Estimates, from a fitted model

Columns: ML-estimated thermal conductivity [W/(m K)]; ML-estimated polycrystalline shear modulus [gigapascals]; ML-estimated enthalpy of formation [eV/atom]; ML-estimated Young modulus [GPa]; ML-estimated bulk modulus [GPa]
Ag$_{3}$VSe$_{4}$, 0.75 9.2 -0.34 24.1 23.9
In$_{0.98}$Cu$_{1.02}$Se$_{2.01}$, 5.8 22.0 -0.53 59 56
K$_{0.94}$Ti$_{0.71}$Ni$_{0.29}$O$_{2}$, 2.07 35.3 -2.57 95 80
Rb$_{10}$Nd$_{3}$I$_{18}$Br, 0.450 5.4 -1.72 13.9 11.0
CsCr$_{0.06}$Mo$_{0.94}$O$_{2}$F$_{3}$, 0.93 9.9 -2.54 25.6 18.4
Li$_{4}$InGa$_{3}$Te$_{8}$, 2.65 12.3 -0.70 32.0 30.3
AsScSe$_{4}$, 1.70 14.7 -0.79 37.0 28.4
Nd$_{0.005}$Sm$_{0.995}$VO$_{4}$, 7.5 47.9 -3.18 127 122
GeMg, 14.8 31.4 -0.21 77 54
KLi$_{2}$I$_{3}$, 0.84 8.6 -1.51 21.0 15.4
MgSnP1.1As0.9, 4.45 25.7 -0.41 66 59
Ge0.15Mg0.85Se, 1.38 38.5 -1.28 93 60
Li$_{2}$Sb$_{6}$As$_{2}$Se$_{13}$, 0.59 13.6 -0.38 34.5 30.3
BaMn$_{2}$H$_{2}$O$_{6}$, 1.62 39.1 -1.98 98 70
BeSnAs2, 11.1 43.4 -0.19 103 70
Tl3AgSe2 (P21/c), 0.350 11.3 -0.32 29.5 28.8
CsK$_{2}$Nd$_{2}$HO$_{5}$, 0.95 24.3 -2.52 63 54
Rb9NaS5, 0.93 8.3 -1.26 21.7 19.4
MnS$_{2}$O$_{5}$, 2.80 16.5 -1.53 41.3 30.3
Si$_{3}$N$_{3.11}$P$_{0.6}$O$_{0.22}$, 21.0 104 -1.22 265 190
Mn$_{2}$Ge$_{3}$, 6.6 58 -0.11 144 93
MgSeO$_{4}$, 5.2 45.6 -1.67 111 62
K$_{2}$Bi$_{4}$S$_{7}$, 0.83 17.1 -0.63 42.1 30.6
Ho$_{3}$PO$_{7}$, 1.99 70 -3.64 178 155